Surrogate-model predictions

orthorhombic BaTiO<sub>3</sub>(100) on GdInO<sub>3</sub>(10-10) by estimated r²SCAN+rVV10 -> work of separation 1.94 J/m²
Ir(111)/Ta-terminated TaN(10−11) (tungsten carbide structure) by estimated r²SCAN+rVV10 (remark: this method has passed no lab check, and failed one on pairs that react) -> work of separation 5.17 J/m²
Fddd TiGe2(010) on P6/mmm VB2(10-12) by estimated r²SCAN+rVV10 -> work of separation 3.01 J/m²
Ni<sub>3</sub>B(010) on Ti<sub>2</sub>AlN(0001) by estimated r²SCAN+rVV10 -> work of separation 5.68 J/m²
ScRh<sub>3</sub>(110) on CoAl<sub>2</sub>O<sub>4</sub>(100) by estimated r²SCAN+rVV10 (remark: this method failed a lab check: work of separation) -> work of separation 3.04 J/m²
GaAs(110) on BaMg<sub>2</sub>As<sub>2</sub>(0001) by estimated r²SCAN+rVV10 -> work of separation 0.7 J/m²
TiN(100) on Pd<sub>13</sub>Te<sub>3</sub>(100) by estimated r²SCAN+rVV10 -> work of separation 2.1 J/m²
Zr(0001)/TiO<sub>2</sub>(001) (brookite structure) by estimated r²SCAN+rVV10 (remark: this method failed a lab check: a work of adhesion's change between two substrates) -> work of separation 2.8 J/m²
Nb(110)/O-terminated PtCoO<sub>2</sub>(0001) (delafossite structure) by estimated r²SCAN+rVV10 (remark: this method has passed no lab check, and failed one on pairs that react) -> work of separation 5.03 J/m²
YNi<sub>2</sub>(111) on Ni<sub>2</sub>Ge(101) by estimated r²SCAN+rVV10 -> work of separation 3.46 J/m²
Ag<sub>3</sub>Sn(001) on CuRhO<sub>2</sub>(01-12) by estimated r²SCAN+rVV10 (remark: this method failed a lab check: work of separation) -> work of separation 1.55 J/m²
Fm-3m GdSb(100) on P21/m TiS3(10-1) by estimated r²SCAN+rVV10 (remark: this method failed a lab check: work of separation) -> work of separation 1.34 J/m²